{"compound": "amorphous Ga56Si24Al13Ta7 oxide", "method": "ML-r²SCAN", "remark": "a learned potential made the glass", "static relative permittivity": 8.9}
{"compound": "a-Zr13Zn8Sb20S59", "method": "ML-r²SCAN", "remark": "a learned potential made the glass", "static relative permittivity": 19.9}
{"compound": "a-(ZrO2)0.851(P2O5)0.149", "method": "ML-r²SCAN", "remark": "a learned potential made the glass", "static relative permittivity": 16.3}
{"compound": "a-(ZrO2)0.93(Al2O3)0.07", "method": "ML-r²SCAN", "remark": "a learned potential made the glass", "static relative permittivity": 22.2}
{"compound": "amorphous Hf64La36 oxynitride with 25% N", "method": "ML-r²SCAN", "remark": "a learned potential made the glass", "static relative permittivity": 23.4}
{"compound": "a-Si0.57Al0.24La0.19O0.368N0.945", "method": "ML-r²SCAN", "remark": "a learned potential made the glass", "static relative permittivity": 12.7}
{"compound": "a-Si0.95Ta0.05O0.696N0.886", "method": "ML-r²SCAN", "remark": "a learned potential made the glass", "static relative permittivity": 7.11}
{"compound": "amorphous As57Zr43 oxynitride with 24% N", "method": "ML-r²SCAN", "remark": "a learned potential made the glass", "static relative permittivity": 16.6}
{"compound": "amorphous Sn51Ga25Fe24 oxide", "method": "ML-r²SCAN", "remark": "a learned potential made the glass", "static relative permittivity": 14.0}
{"compound": "a-(HfO2)0.778(La2O3)0.081(TiO2)0.141", "method": "ML-r²SCAN", "remark": "a learned potential made the glass", "static relative permittivity": 20.9}
{"compound": "amorphous Sr50Bi50 oxide", "method": "ML-r²SCAN", "remark": "a learned potential made the glass", "static relative permittivity": 15.9}
{"compound": "a-Si0.53B0.42Al0.05O0.775N0.66", "method": "ML-r²SCAN", "remark": "a learned potential made the glass", "static relative permittivity": 5.22}
{"compound": "amorphous Si48N31Ca21 oxynitride with 50% N", "method": "ML-r²SCAN", "remark": "a learned potential made the glass", "static relative permittivity": 10.9}
{"compound": "a-(TiO2)0.87(SiO2)0.13", "method": "ML-r²SCAN", "remark": "a learned potential made the glass", "static relative permittivity": 24.3}
{"compound": "amorphous Sb38As17Se45", "method": "ML-r²SCAN", "remark": "a learned potential made the glass", "static relative permittivity": 26.4}
{"compound": "a-(HfO2)0.37(La2O3)0.156(SiO2)0.289(ZnO)0.185", "method": "ML-r²SCAN", "remark": "a learned potential made the glass", "static relative permittivity": 15.7}
{"compound": "amorphous C47Se31Te22", "method": "ML-r²SCAN", "remark": "a learned potential made the glass", "static relative permittivity": 11.5}
{"compound": "a-(SiO2)0.699(B2O3)0.205(MgO)0.096", "method": "ML-r²SCAN", "remark": "a learned potential made the glass", "static relative permittivity": 4.04}
{"compound": "a-(HfO2)0.497(Al2O3)0.156(SiO2)0.289(ZrO2)0.058", "method": "ML-r²SCAN", "remark": "a learned potential made the glass", "static relative permittivity": 11.6}
{"compound": "amorphous Si59Ca26Co15 oxide", "method": "ML-r²SCAN", "remark": "a learned potential made the glass", "static relative permittivity": 7.27}
{"compound": "amorphous Sb32Mg46Se22", "method": "ML-r²SCAN", "remark": "a learned potential made the glass", "static relative permittivity": 17.4}
{"compound": "a-Si0.93Ca0.07O1.175N0.503", "method": "ML-r²SCAN", "remark": "a learned potential made the glass", "static relative permittivity": 5.82}
{"compound": "a-Ta57Si43 (mass density 2.539 g cm⁻³)", "method": "ML-r²SCAN", "remark": "a learned potential made the glass", "static relative permittivity": 17.5}
{"compound": "a-(Bi2O3)0.562(Nb2O5)0.257(Al2O3)0.086(TiO2)0.095", "method": "ML-r²SCAN", "remark": "a learned potential made the glass", "static relative permittivity": 26.5}